All values below are estimates from a machine-learned model of what the named method would give, not calculations or measurements. Some random noise has been added.

For the relaxed interfacial work of separation of Al(001) on ζ-Fe2N-type Mo2C(110) with 5.0e14 C atoms per square centimetre trapped beneath the film (remark: not checked against measurements), estimated r2SCAN yields about 3.0 J/m².
Next is the interface between Al(001) and molybdenum disilicide-type MoSi2(001) containing 8.7 H atoms per square nanometre (remark: this method has passed no lab check, and failed one on pairs that react), where estimated r2SCAN+rVV10 puts the relaxed separation work (lower of the values for leaving the impurity on the film or on the substrate) at 1.76 J/m².
The relaxed interfacial work of separation for an overlayer of Pt(001) on rutile-type RuO2(110) with F at 2.0 atoms per nm² at the buried interface (remark: not checked against measurements), according to estimated r2SCAN, is 1.0 J/m².
Within the estimated r2SCAN approximation, the work of separation (relaxed separated slabs minus the joined interface, per unit area, with the impurity on its preferred side) for Sb(0001) bonded to Mo-ended A15-type Mo3Si(001) with O impurities at 9.5e14 cm⁻² in between (remark: not checked against measurements) takes the value 0.1 J/m2.
System: an interface holding O at 11.1 atoms per nm² between Au(111) and rock salt-type NbC(110) (remark: this method has passed no lab check, and failed one on pairs that react); functional: estimated r2SCAN+rVV10; work of separation (relaxed separated slabs minus the joined interface, per unit area, with the impurity on its preferred side): 0.4 J/m².
Using estimated r2SCAN+rVV10, we find that the work of separation for the Ti(0001)/orthorhombic perovskite-type LaScO3(010) boundary decorated with O at 11.2 atoms per nm² (remark: this method failed a lab check: a work of adhesion's change between two substrates) is 2.19 J/m².
The value we adopt for the estimated r2SCAN relaxed separation energy per unit area of the Au(111)/NbC(110) (rock salt structure) boundary decorated with F at an areal density of 12.1 nm^-2 (remark: not checked against measurements) is 0.2 J/m².
According to estimated r2SCAN, the relaxed separation work (lower of the values for leaving the impurity on the film or on the substrate) for the Sb(0001)/S-ended 211 MAX-type Ti2SC(0001) junction incorporating an amount of B equivalent to 0.43 ML (remark: not checked against measurements) equals 0.1 J/m2.
